| formula | space group | case | method | remark | result |
|---|---|---|---|---|---|
| ZrPdRu | P6̄2m | (112̄1)-oriented surface | ML-RPBE | - | hydrogen adsorption energy calculated with the RPBE functional -0.76 eV |
| Zn4Se3S | P-43m | Pt on Zn's site, in the growth that favours it most | ML-r2SCAN with HSE06 band edges | further charges may be stable | energy of defect formation with the Fermi level at the gap centre 1.86 eV |
| monolayer PdSe₂ supported on PdTe₂ | - | - | ML-r2SCAN+rVV10 | - | energy per unit area to separate the interface into unrelaxed slabs 0.30 J/m^2 |
| CaF₂(111) with a Ru(0001) overlayer | - | - | ML-r2SCAN+rVV10 | this method failed a lab check | ideal work of separation 0.56 J/m^2 |
| AlZnAg₂Sc₄ | Cmm2 | - | ML-r2SCAN meta-GGA | - | formation energy from the elements -0.32 eV per atom |
| Ag2ZrAl | Fm-3m | Ag and Zr on each other's sites, charge: 0 | ML-r2SCAN meta-GGA | - | swap energy ΔE_swap for two nearby atoms 1.06 eV |
| CdRb₂GeTe₄ | I4̄2m | (100)-oriented surface | ML-r2SCAN+rVV10 | - | ionization potential (IP) 5.38 eV |
| interface of Ge with AlAs₁₋ₓPₓ (x = 0.6875) grown on Si(001) | - | - | ML-HSE06 + SOC | this method failed a lab check | conduction band offset Ec(AlAs₀.₃₁₂₅P₀.₆₈₇₅) − Ec(Ge) -0.42 eV |
| monolayer BiOBr supported on Sn(100) | - | - | ML-r2SCAN+rVV10 with HSE06 band edges | this method failed a lab check | n-type barrier height -0.33 eV |
| W₂O₁₁Pa₂ | Pnma | O vacancy (V_O), defect formation energy minimized over growth conditions | ML-r2SCAN with HSE06 band edges | further charges may be stable | energy of defect formation with the Fermi level at the gap centre -0.57 eV |
| ZnSi₃GeWN₈ | Pna2₁ | - | ML-r2SCAN meta-GGA | - | electronic contribution to the dielectric constant from r2SCAN 5.20 |
| Cu₄BaO₄ | I4/m | neutral Cu vacancy (V_Cu), Cu-rich limit | ML-r2SCAN meta-GGA | - | formation enthalpy 0.62 eV |
| Fe₁₄Mg₇AcAs₁₄P | P4̄m2 | - | ML-r2SCAN meta-GGA | - | modulus of elasticity in shear 38.7 GPa |
| GaK₃Te₃ | P2₁/c | - | ML-TASK | - | predicted band gap Eg 2.97 eV |
| AuPtAlCa₂ | Pmna | - | ML-r2SCAN meta-GGA | - | electron-phonon resistivity at 300 K 25.4 micro-ohm cm |
| Pb(111) on BeO(11−20) (wurtzite structure) | - | - | ML-r2SCAN+rVV10 with HSE06 band edges | - | n-type barrier height 4.61 eV |